formula	functional	valence band offset (film relative to the substrate) [eV]
R-3c Al2O3(01-12) on Pa-3 MgTe2(100)	ML-r2SCAN+rVV10 with HSE06 band edges	-3.8
ScAlN2(100) (Pmc2_1) [wurtzite (11-20)]/Ba2MgWO6(111) (Fm-3m)	ML-r2SCAN+rVV10 with HSE06 band edges	2.4
I4/mmm Ba3In2O6(001) on I-42m Cu2CdSnTe4(001)	ML-r2SCAN+rVV10 with HSE06 band edges	-1.5
Ba2ZrS4(001) (I4/mmm)/MgGeAs2(100) (I-42d)	ML-r2SCAN+rVV10 with HSE06 band edges	-1.6
CoF2(100) (P4_2/mnm)/Rb2TeCl6(111) (Fm-3m)	ML-r2SCAN+rVV10 with HSE06 band edges	-0.6
BaTiO3(11-20) (R3m)/AlF3(11-20) (R-3c), fit 2	ML-r2SCAN+rVV10 with HSE06 band edges	3.7
GaSb(110) (F-43m)/InOF(011) (Fddd)	ML-r2SCAN+rVV10 with HSE06 band edges	3.4
CdS(11-20) (P6_3mc)/CdZnTe2(100) (P-4m2) [zincblende (110)]	ML-r2SCAN+rVV10 with HSE06 band edges	-1.2